# Predictions of a model fitted to DFT for possibly hypothetical materials (not simulated directly)

* AuZn–SiGe(001) interface: ML-r2SCAN with HSE06 band edges (remark: this method failed a lab check) n-type barrier height 0.84 eV
* ScB2 on In2AsP(110): ML-r2SCAN with HSE06 band edges (remark: this method failed a lab check) n-type barrier height -0.09 eV
* NbIr–InAlP2(001) interface: ML-r2SCAN with HSE06 band edges (remark: this method failed a lab check) n-type barrier height 0.97 eV
* LaS–c-BN(110) interface: ML-r2SCAN with HSE06 band edges (remark: this method failed a lab check) n-type barrier height 1.72 eV
* ZrCu5–Cd2SeTe(001) interface: ML-r2SCAN with HSE06 band edges (remark: this method failed a lab check) n-type barrier height -0.03 eV
* CuTe–AlN(0001) interface: ML-r2SCAN with HSE06 band edges (remark: this method failed a lab check) n-type barrier height 1.85 eV
* NiAs2–β-Ga2O3(100) interface: ML-r2SCAN with HSE06 band edges (remark: this method failed a lab check) n-type barrier height 1.07 eV
* YSb–AlN(000-1) interface: ML-r2SCAN with HSE06 band edges (remark: this method failed a lab check) n-type barrier height 2.40 eV
* NbGe2–α-Ga2O3(0001) interface: ML-r2SCAN with HSE06 band edges (remark: this method failed a lab check) n-type barrier height 1.13 eV
* ZrGa2–Si(111) interface, with Pd segregated at the interface: ML-r2SCAN with HSE06 band edges (remark: this method failed a lab check) n-type barrier height 0.39 eV
* CaAl2–diamond(001) interface: ML-r2SCAN with HSE06 band edges (remark: this method failed a lab check) n-type barrier height 4.32 eV
* Ti3Pt–AlGaAs2(110) interface: ML-r2SCAN with HSE06 band edges (remark: this method failed a lab check) n-type barrier height 0.70 eV
* Ca5Au3–AlGaSb2(110) interface: ML-r2SCAN with HSE06 band edges (remark: this method failed a lab check) n-type barrier height 0.28 eV
* SrGe–4H-SiC(0001) interface: ML-r2SCAN with HSE06 band edges (remark: this method failed a lab check) n-type barrier height 0.73 eV
* Ni3Sn4–AlP(001) interface: ML-r2SCAN with HSE06 band edges (remark: this method failed a lab check) n-type barrier height 0.81 eV
* La3In–BP(001) interface: ML-r2SCAN with HSE06 band edges (remark: this method failed a lab check) n-type barrier height 0.84 eV
* Ti2In5–Ge(111) interface: ML-r2SCAN with HSE06 band edges (remark: this method failed a lab check) n-type barrier height 0.60 eV
* YS–Si(111) interface, with Ca segregated at the interface: ML-r2SCAN with HSE06 band edges (remark: this method failed a lab check) n-type barrier height 0.58 eV
* ZrNi2Ga–GaAs(110) interface: ML-r2SCAN with HSE06 band edges (remark: this method failed a lab check) n-type barrier height 0.48 eV
* Ta2AlC–AlSb(110) interface: ML-r2SCAN with HSE06 band edges (remark: this method failed a lab check) n-type barrier height 0.66 eV
* PdGe–H-terminated diamond(110) interface: ML-r2SCAN with HSE06 band edges (remark: this method failed a lab check) n-type barrier height 4.91 eV
* ZrC on InAlAs2(110): ML-r2SCAN with HSE06 band edges (remark: this method failed a lab check) n-type barrier height 0.38 eV
* WP2 on SiGe(110): ML-r2SCAN with HSE06 band edges (remark: this method failed a lab check) n-type barrier height 0.61 eV
* TaNi2–Si(001) interface, with B segregated at the interface: ML-r2SCAN with HSE06 band edges (remark: this method failed a lab check) n-type barrier height 0.56 eV